Values estimated by a neural network for real and hypothetical materials (not first-principles results)

crystal & space group & system & functional & remark & result \\
\hline
Ga2Sc4Ta3Ti5Zr & #115 & - & ML-r²SCAN & - & heat of formation -0.11 eV atom⁻¹ \\
amorphous B38Si33Al29 oxynitride with 28% N & - & - & ML-r2SCAN+rVV10 & a learned potential made the glass & formation energy E_f -2.29 eV atom⁻¹ \\
Ta5B12 (tantalum boride) & #166 & neutral Ta vacancy, Ta-rich limit & ML-r²SCAN & - & defect formation energy 1.88 eV \\
interface between TiSi2 and diamond(110) & - & - & ML-r²SCAN & - & specific interfacial energy 3.48 J/m^2 \\
Er3GaC3 (erbium gallium carbide) & #62 & - & ML-r²SCAN & - & shear modulus 66 GPa \\
Se-Ge-Sb-Te glass (27 at.% Ge, 22 at.% Sb and 19 at.% Te, balance Se) & - & - & ML-r2SCAN+D3 & a learned potential made the glass & energy of formation -0.06 eV atom⁻¹ \\
MgMn2O8 & P-3 & - & ML-HSE06 & - & predicted electronic band gap 2.95 eV \\
F-43m GaP(100) on I-42d CuGaTe2(110) & - & - & ML-r2SCAN+rVV10 & this method failed a lab check & work of separation per unit area 1.21 J/m^2 \\
Cd(0001)/TaN(10−10) (tungsten carbide structure) interface & - & - & ML-r2SCAN+rVV10 & this method failed a lab check & interface separation energy 0.99 J/m^2 \\
Ag2CdGeS4 & #7 & - & ML-DD-r2SCANH with spin-orbit coupling & - & predicted electronic band gap 2.32 eV \\
intermetallic La3IrMg3 & #227 & (331)-oriented surface & ML-r²SCAN & - & γ_surf 0.84 J/m^2 \\
Cs2LiAlP2 (cesium lithium aluminum phosphide) & #72 & (210)-oriented surface & ML-r2SCAN+rVV10 & - & ionization potential 2.73 eV \\
interface between Zn and N-terminated diamond(110) & - & - & ML-r2SCAN with HSE06 band edges & this method failed a lab check & ΦBn 2.34 eV \\
PbFCl-type LaSF(001)/orthorhombic Sr2SnS4(010) heterointerface & - & - & ML-r2SCAN+rVV10 with HSE06 band edges & - & band offset VBM(film) − VBM(substrate) -0.77 eV \\
a-SiO2/(Al,Lu)Ox/a-HfO2 (Al:Lu = 75:25 in the interlayer) & - & - & ML-r²SCAN & a learned potential made the glass; this method failed a lab check; the HfO2 is largely crystalline & ΔVT 0.025 V \\
interface of β-(Al0.75In0.25)2O3 with β-Al0.5In0.25Ga1.25O3, coherently strained to (−201)-oriented β-Ga2O3 & - & - & an ML model of a dielectric-dependent hybrid+SOC & this method failed a lab check & band offset VBM(first layer) − VBM(second layer) -0.21 eV \\
Ba2YPdO6 (barium yttrium palladium oxide) & #225 & - & ML-r²SCAN & - & shear modulus 72 GPa \\
Zn3Al2O6 & C2/c & (100) surface & ML-r²SCAN & - & ionization potential 6.36 eV \\
SiSrAlON glass (18 at.% Si, 17.1 at.% Sr, 6.7 at.% Al, 48.3 at.% O and 9.9 at.% N) & - & - & ML-r²SCAN & a learned potential made the glass & energy of formation -2.81 eV atom⁻¹ \\
CsPb2Br5 (cesium lead bromide) & #65 & (170)-oriented surface, from the bulk band edges & ML-r2SCAN+rVV10 & - & ionization potential 6.24 eV \\
amorphous Si49Ta28Hf23 oxide & - & - & ML-r2SCAN with HSE06's shift & a learned potential made the glass; this method failed a lab check & predicted Tauc-plot optical bandgap 5.22 eV \\
CoIn4Si15 & #123 & - & ML-r²SCAN & - & B0 85 GPa \\
AsFeS3 & #15 & - & ML-HSE06 & - & electronic part of the relative permittivity (εel) 8.3 \\
AsBe2P & #19 & substitutional Li on the Be site, at the allowed chemical potentials that minimize its formation energy & ML-r2SCAN+rVV10 with HSE06 band edges & further charges may be stable & formation energy (EF = Eg/2) 0.53 eV \\